1. Mg$_4$TiVZnCo in Imm2, No. 44: ML-DFT (r2SCAN) compression modulus 69 GPa
2. Cs$_3$H$_7$C$_8$S$_2$N$_4$O$_5$ in P23, No. 195: ML-r2SCAN+rVV10 compression modulus 16 GPa